| formula | symmetry | system | method | remark | result |
|---|---|---|---|---|---|
| Ag<sub>6</sub>GeF<sub>12</sub> | #148 | - | ML-HSE06 | - | predicted band-gap energy 0.00 eV |
| LiCd4Ag3S4I4 | R3m | - | ML-r²SCAN | - | bulk modulus 38.4 GPa |
| TiLa<sub>2</sub>O<sub>5</sub> | #36 | oxygen vacancy | ML-r²SCAN with HSE06 band edges | further charges may be stable | (0/+) defect level above the top of the valence band 4.34 eV |
| glassy Ga<sub>32</sub>Ge<sub>13</sub>S<sub>6</sub>Te<sub>49</sub> | - | - | ML-r²SCAN+D3 | a learned potential made the glass | per-atom formation energy -0.23 eV per atom |
| K2CeY2Zr2O10 | I4/mmm | - | ML-GW (G₀W₀@r²SCAN) | - | predicted band-gap energy 4.53 eV |
| RuSn<sub>2</sub>Ni<sub>12</sub>Cu<sub>10</sub>Th | #65 | - | ML-r²SCAN | - | modulus of elasticity in shear 66 GPa |
| BaGeO3/LaScO3 on PbTiO3(001) | - | - | an ML model of a dielectric-dependent hybrid+SOC | this method failed a lab check | valence band offset ΔE<sub>v</sub> (positive if lower in the second layer) -0.05 eV |
| Hf–Sc–Zr–O–N glass (29.3 at.% Hf, 7.1 at.% Sc, 3.2 at.% Zr, 30.2 at.% O and 30.2 at.% N) | - | - | ML-r²SCAN with HSE06's shift | a learned potential made the glass; this method failed a lab check | predicted optical band gap (Tauc) 3.18 eV |
| CoNiAs4 | P2/m | - | ML-r²SCAN | - | bulk modulus 130 GPa |
| monolayer InSe on Pt(100) | - | - | ML-r²SCAN+rVV10 | - | unrelaxed work of adhesion 1.39 J/m² |
| UCe<sub>2</sub>Zn<sub>3</sub>N<sub>6</sub> | #12 | - | ML-r²SCAN | - | Drude plasma energy ħΩ_p 0.54 eV |
| Re2P on Ge(111) | - | - | ML-r²SCAN | - | areal energy density of the interface 1.37 J/m² |
| zinc-blende BeTe(111)B/rhombohedral SrCeN<sub>2</sub>(10-14) heterostructure | - | - | ML-r²SCAN+rVV10 with HSE06 band edges | - | valence band offset ΔE<sub>v</sub> (positive if lower in the substrate) 0.62 eV |
| Pb<sub>2</sub>SnCe<sub>2</sub>Cs<sub>6</sub>F<sub>22</sub> | #14 | - | ML-r²SCAN | - | ε(0) 11.6 |
| Sr6HoIn(BiO3)6 | R-3 | - | ML-HSE06 | - | clamped-ion dielectric permittivity ε(∞) 4.16 |
| SrLa<sub>2</sub>H<sub>8</sub> | #71 | - | ML-HSE06 | - | predicted band-gap energy 2.12 eV |